Surrogate-model predictions (not simulated directly)

Crystal	Symmetry	Method	Real relative permittivity (n² − k²) at 633 nm
tetragonal MnCr<sub>3</sub>Ta<sub>4</sub>	P4/mmm	ML-r²SCAN	13
tetragonal PdNb	P4/mmm	ML-r²SCAN	-13
Sc3Zn8In	C2/m	ML-r²SCAN	-5
trigonal AlBeZr<sub>4</sub>Hf<sub>2</sub>Si<sub>2</sub>	P-3m1	ML-r²SCAN	4
orthorhombic PtIrRhV	Pmmm	ML-r²SCAN	-2
Zr3W	Pm-3m	ML-r²SCAN	-4
orthorhombic Zn<sub>2</sub>Cu<sub>2</sub>YCa<sub>2</sub>Si<sub>4</sub>	Immm	ML-r²SCAN	6
triclinic Y<sub>8</sub>Na<sub>2</sub>SbP<sub>2</sub>O<sub>5</sub>	P1	ML-r2SCAN+rVV10	3